# Properties predicted by machine learning for real and hypothetical materials (not calculations)

* interface of In0.25Ga0.75As0.25Sb0.75 with InP1−xSbx (x = 0.25), (001) orientation, at the in-plane lattice constant of GaSb: ML-HSE06 with spin–orbit coupling (remark: this method failed a lab check) hole barrier from the first layer into the second 0.4 eV
* a-Sr0.8B0.2O1.1/4H-SiC interface: ML-r2SCAN with hybrid band edges (remark: a learned potential made the glass; this method failed a lab check) electron barrier -0.3 eV
* SiB4CP4 (R3m): ML-HSE06 hybrid DFT (remark: without LO-TO splitting) highest zone-center phonon frequency 904 cm⁻¹
* IrLu–a-HfO2 interface, with 2 interfacial O atoms per nm²: ML-r2SCAN meta-GGA (remark: a learned potential made the glass; this method failed a lab check) effective work function 3.7 eV
* YNi2GeN(112) (Cmcm): ML-RPBE adsorption energy of OH by RPBE -0.8 eV
* interface of In0.375Al0.625As0.875Sb0.125 with AlAs1−xSbx (x = 0.5625), (001) orientation, at the in-plane lattice constant of In0.3125Ga0.6875Sb: ML-HSE06 with spin–orbit coupling (remark: this method failed a lab check) hole barrier from the first layer into the second 0.0 eV
* Sb2W3O12(010) (P2_1/c): ML-r2SCAN meta-GGA ionization potential 7.7 eV
* Mn(NH3)2Cl2 (C2/m): ML-r2SCAN+U+rVV10 hole mass 5 m_e
* Sc11Cu4Al9 (P4/nmm): ML-r2SCAN meta-GGA plasma frequency 2.4 eV
* C16H36I8N4O4Ir3 (P-1): ML-r2SCAN+rVV10 predicted band gap 0.4 eV
* Sb3Ta on amorphous Al2O3: ML-r2SCAN meta-GGA (remark: a learned potential made the glass) unrelaxed work of separation 0.2 J/m²
* a-SiO2-Al2O3-B2O3 (molar ratio 86.4:6.8:6.8): ML-r2SCAN with HSE06's shift (remark: a learned potential made the glass; this method failed a lab check) predicted Tauc gap 7.5 eV
* amorphous Te62Ta38 oxide: ML-r2SCAN+rVV10 (remark: a learned potential made the glass) density 6.3 g/cm³
* Y4CuSiNi8(010) (Pc): ML-r2SCAN meta-GGA work function 3.5 eV
* CuCoF4 (I4/mcm): ML-r2SCAN+U+rVV10 predicted band gap 1.7 eV
* NH4Bi(Si2O4)2·H2O (P2/c): ML-r2SCAN+rVV10 bulk modulus 41 GPa
* PbScZrN3(010) (Cmcm): ML-r2SCAN meta-GGA ionization potential 4.0 eV
* cubic ZnS(100)/Li2S(111) heterointerface: ML-r2SCAN+rVV10 with HSE06 band edges valence offset (film less substrate) 0.5 eV
* scandium carbodiimide (Sc2(CN2)3) (R-3c), Mg_Sc defect: ML-HSE06 hybrid DFT (remark: further charges may be stable) transition level above valence band (0/-1) 0.6 eV
* C4H11AuBIN2 (P-1): ML-r2SCAN and r2SCAN+rVV10 electronic permittivity 3.3
* ZnTaN2 (R-3m), neutral Zn vacancy, Zn-rich: ML-r2SCAN meta-GGA formation energy -0.6 eV
* V2AlC/β-Ga2O3(001): ML-r2SCAN with HSE06 band edges (remark: this method failed a lab check) electron barrier 0.0 eV
* HgAg$_{4}$Ge$_{2}$S$_{7}$ (Cc, #9), Er incorporated on the Ag sublattice: ML-r2SCAN with HSE06 band edges (remark: further charges may be stable; 4f levels left out) transition level above valence band (+1/0) 1.5 eV
* I-42m Zr3GeO8(001) on P42/mnm TiO2(101): ML-r2SCAN+rVV10 (remark: this method failed a lab check) work of separation 2.7 J/m²